Predictions of a model fitted to DFT

Sc5Al2Te2 (space group Cmce, #64); ML-r2SCAN+rVV10; Debye temperature: 353 K